None of the values below was calculated or measured; each is a machine-learned estimate of what the named method would yield. Some random noise has been added.

Question: For Pb(001) in contact with tugarinovite-type WO2(111) across an interface containing 1.8 B atoms per square nanometre (remark: not checked against measurements), what is the impurity-modified work of separation in ML-r2SCAN? Answer: 0.5 J/m2.
The value we adopt for the ML-r2SCAN+rVV10 film-substrate work of separation (including relaxation, with the impurity remaining on the surface where it is more stable) of LaScO3(001) (orthorhombic perovskite structure) coated with Ag(111), with P at an areal density of 4.3 nm^-2 at the boundary (remark: this method failed a lab check: a work of adhesion's change between two substrates) is about 1.20 J/m2.
ML-r2SCAN+rVV10 | In2O3(0001) (corundum structure) coated with Cu(111), with H at a coverage of 1/2 ML at the boundary (remark: this method failed a lab check: a work of adhesion's change between two substrates) | relaxed interfacial work of separation | 0.9 J/m2
[ML-r2SCAN+rVV10] The relaxed interfacial work of separation for Al-ended V2AlC(0001) (211 MAX structure) coated with Sr(111), with a sheet density of 4.4e14 Cl atoms per cm² at the boundary (remark: this method has passed no lab check, and failed one on pairs that react) is 1.40 J/m².
System: Sc2O3(110) (bixbyite structure) coated with Sb(0001), with H at a coverage of 2.12 ML at the boundary (remark: not checked against measurements); functional: ML-r2SCAN; relaxed adhesion energy (work per area to split the interface, minimized over which surface keeps the impurity): 0.1 J/m2.
Going by ML-r2SCAN, the relaxed separation work for Bi(0001) on β-gallia-type Ga2O3(100) with Ti at an areal density of 13.3 nm^-2 between them (remark: not checked against measurements) should be 0.85 J/m2.
